1. Aurivillius-phase BaBi4Ti4O15 (No. 36): an ML model of an independent-particle absorption spectrum (r2SCAN, shifted to HSE06's gap) birefringence at 589 nm 0.054
2. K2Zn3Se4 (potassium zinc selenide) (No. 72): ML-r2SCAN shifted to the HSE06 gap birefringence at 589 nm 0.063
3. Sr2BiTaO6 (strontium bismuth tantalum oxide) (No. 6): ML-r2SCAN+U shifted to the HSE06 gap birefringence at 589 nm 0.060
4. BZr5Ge5O20(PO4) (No. 21): ML-r2SCAN shifted to the HSE06 gap birefringence at 589 nm 0.065
5. ZnMnGa2O6 (zinc manganese gallium oxide) (No. 12): ML-r2SCAN+U shifted to the HSE06 gap birefringence at 589 nm 0.140
6. Rb3Na3H2S4 (No. 4): ML-r2SCAN+rVV10 shifted to the HSE06 gap birefringence at 589 nm 0.044
7. CaSe3 (P21212): ML-r2SCAN+rVV10 shifted to the HSE06 gap birefringence at 589 nm 1.18
8. CsTlGeF6 (No. 149): ML-r2SCAN shifted to the HSE06 gap birefringence at 589 nm 0.0143
9. K2MgZn2O4 (C2/m): ML-r2SCAN shifted to the HSE06 gap birefringence at 589 nm 0.073
10. Gd2Al2HIr3O13 (No. 2): ML-r2SCAN shifted to the HSE06 gap birefringence at 589 nm 0.78
11. CdO2(O2) (No. 12): ML-r2SCAN+rVV10 shifted to the HSE06 gap birefringence at 589 nm 0.46
12. Na6HgF8 (R-3): ML-r2SCAN shifted to the HSE06 gap birefringence at 589 nm 0.0057
13. Cu2SrGeSe4 (I-42m): ML-r2SCAN shifted to the HSE06 gap birefringence at 589 nm 0.38
14. Sr3CaBr4F4 (No. 99): ML-r2SCAN shifted to the HSE06 gap birefringence at 589 nm 0.028
15. HoBiO3 (holmium bismuth oxide) (No. 148): ML-r2SCAN+rVV10 shifted to the HSE06 gap birefringence at 589 nm 0.052
16. FrTlAsH2Se3 (I4/m): ML-r2SCAN shifted to the HSE06 gap birefringence at 589 nm 0.42